These calculated values have been blurred a little, so none is exact.

Here the segregation energy (from the interior of Si0.5Ge0.5) for the Si0.5Ge0.5/Ge(001) heterojunction with an interfacial Ge or Si atom replaced by S (incorporated dose: 0.78x10^14 at/cm2) (remark: the alloy is an ordered stand-in) is given by approximate DFT-r2SCAN as about 0.01 eV.
Approximate DFT-HSE06 predicts the segregation energy (from the interior of Ge) for Br_i at the Ge/Si(110) heterointerface (incorporated dose: 1.59x10^14 at/cm2) (remark: another sort of site lies lower) to be about -0.05 eV.
Here the segregation energy (from the interior of Si) for substitutional Sn on Ge or Si sites at the Si0.75Ge0.25/Si(110) interface (incorporated dose: 0.6x10^14 at/cm2) (remark: the alloy is an ordered stand-in) is given by approximate DFT-r2SCAN as 0.03 eV.
Here the segregation energy (from the interior of Si0.5Ge0.5) for substitutional Se on Ge or Si sites at the Si0.5Ge0.5/Si(110) interface (incorporated dose: 1.19x10^14 at/cm2) (remark: the alloy is an ordered stand-in) is given by approximate DFT-HSE06 as about -0.1 eV.
This section concerns substitutional Pb on Ge or Si sites at the Si/Si0.75Ge0.25(001) heterointerface (incorporated dose: 1.66x10^14 at/cm2) (remark: the alloy is an ordered stand-in), whose segregation energy (from the interior of Si) in approximate DFT-HSE06 is about -0.1 eV.
Question: For a substitutional Zn impurity (Ge or Si site) at the Ge-on-Si(001) interface (incorporated dose: 1.69x10^14 at/cm2), what is the segregation energy (from the interior of Si) in approximate DFT-HSE06? Answer: -0.96 eV.
Within the approximate DFT-r2SCAN approximation, the segregation energy (from the interior of AlN) for substitutional S on the N site at the AlN/GaN(0001) interface (incorporated dose: 2.85x10^14 at/cm2) takes the value about -0.65 eV.
Turning to substitutional In on Ge or Si sites at the Si0.5Ge0.5/Si(110) interface (incorporated dose: 1.19x10^14 at/cm2) (remark: the alloy is an ordered stand-in), the approximate DFT-HSE06 segregation energy (from the interior of Si0.5Ge0.5) amounts to about 0.10 eV.
The short answer is that the approximate DFT-r2SCAN segregation energy (from the interior of Ge) for a substitutional Sn impurity (Ge or Si site) at the Ge-on-Si(001) interface (incorporated dose: 1.69x10^14 at/cm2) is 0.03 eV.
The segregation energy (from the interior of Si0.5Ge0.5) obtained with approximate DFT-r2SCAN for substitutional Be on Ge or Si sites at the Si0.5Ge0.5/Si(110) interface (incorporated dose: 0.6x10^14 at/cm2) (remark: the alloy is an ordered stand-in) is about 0.04 eV.
For an interstitial lithium impurity at the film-substrate interface of Si0.75Ge0.25 on Si(110) (incorporated dose: 1.19x10^14 at/cm2) (remark: the alloy is an ordered stand-in), the segregation energy (from the interior of Si0.75Ge0.25) expected from approximate DFT-HSE06 is -0.01 eV.
The approximate DFT-HSE06 result for the segregation energy (from the interior of Si) of a substitutional Se impurity (Ge or Si site) at the Ge-on-Si(111) interface (incorporated dose: 1.95x10^14 at/cm2) is about 0.0 eV.
